Properties predicted by machine learning for possibly hypothetical materials:

SrMgAg (P-62m, #189)
functional: ML-r²SCAN
ε2^inter(5 eV): 2.3

MnCu6Al (Fm-3m, #225)
functional: ML-r²SCAN
ε2^inter(5 eV): 6.6

Sr3Al16Zn5Rh3 (P4/nbm)
functional: ML-r²SCAN
ε2^inter(5 eV): 5.6

Tc2Au3 (P21/c)
functional: ML-r²SCAN
ε2^inter(5 eV): 7.4

LaHfPd6 (P4/mmm, #123)
functional: ML-r²SCAN
ε2^inter(5 eV): 11

Cu3Sc2Pt2 (C2/m, #12)
functional: ML-r²SCAN
ε2^inter(5 eV): 9

Ba2IrMgZn6 (Fm-3m, #225)
functional: ML-r²SCAN
ε2^inter(5 eV): 5.9

Ni3Ga2Al (P1, #1)
functional: ML-r²SCAN
ε2^inter(5 eV): 12